{"compound": "NbTe₂O₆", "space_group": "Pmm2, no. 25", "method": "ML-HSE06", "high-frequency relative permittivity": 4.84}
{"compound": "Ba₄GdMg₃Co₆Si₃O₂₄", "space_group": "Pnma, no. 62", "method": "ML-HSE06", "high-frequency relative permittivity": 4.09}
{"compound": "R-3m Bi(01-12) on P21/c Pb2O3(10-1)", "method": "ML-r²SCAN+rVV10 with HSE06 band edges", "remark": "this method failed a lab check", "electron Schottky barrier [eV]": 0.30}
{"compound": "amorphous Hf53Ti28Mg19 oxide", "method": "ML-r²SCAN+rVV10", "remark": "a learned potential made the glass", "mass per unit volume [g/cc]": 7.11}
{"compound": "LaLuO₃/PbSnO₃ heterostructure, coherently strained to (001)-oriented BiScO₃", "method": "an ML model of a dielectric-dependent hybrid+SOC", "remark": "this method failed a lab check", "CBO (PbSnO₃ − LaLuO₃) [eV]": -3.43}
{"compound": "LiRhO₂(10-14) (R-3m)/KCl(110) (Fm-3m) stack", "method": "ML-r²SCAN+rVV10 with HSE06 band edges", "VBO (LiRhO₂ − KCl) [eV]": 2.52}
{"compound": "Ca₆ZnIn₃", "space_group": "P2₁/m, no. 11", "method": "ML-r²SCAN", "ω_p [eV]": 1.83}
{"compound": "Ca₇Cu₄PdS₈O₃", "space_group": "P3, no. 143", "method": "ML-r²SCAN", "hole effective mass m_p* [m₀]": 2.08}
{"compound": "AlFe₂GeN (112) surface", "space_group": "Cmcm, no. 63", "method": "ML-RPBE", "RPBE-calculated carbon adsorption energy ΔE_C* [eV]": 2.19}
{"compound": "La6Ni23", "space_group": "Fm-3m", "method": "ML-r²SCAN", "formation energy per atom [eV per atom]": -0.17}
{"compound": "Sc impurity in Ni at T = 400 K", "method": "ML-r²SCAN", "intergranular segregation free energy [eV]": -1.00}
{"compound": "NiPt on amorphous ZrO2 with 2 O/nm² between them", "method": "ML-r²SCAN", "remark": "a learned potential made the glass", "ideal work of separation with unrelaxed surfaces [J m⁻²]": 2.21}
{"compound": "Ba₃Sr₂Ti₄O₁₃ (100) surface", "space_group": "Cmcm, no. 63", "method": "an ML model of the study of adsorption in HSE06+D4 (starting from r²SCAN's structures)", "CO adsorption energy (HSE06+D4) [eV]": -0.66}
{"compound": "InTaF6", "space_group": "P1", "method": "ML-r²SCAN+U and HSE06", "ε_s": 14.2}
{"compound": "half-Heusler TaIrSn", "system": "single Ta ↔ Sn site swap, charge: 0", "method": "ML-r²SCAN", "site-exchange energy for two neighboring atoms [eV]": 2.61}
{"compound": "Cd₂SnSiP₄", "space_group": "I-4, no. 82", "system": "substitutional rhodium on the silicon site (Rh_{Si})", "method": "an ML model of the study of a defect (r²SCAN, against HSE06's band edges)", "remark": "further charges may be stable", "defect formation energy for a midgap Fermi level, minimized over the allowed atomic chemical potentials [eV]": 2.48}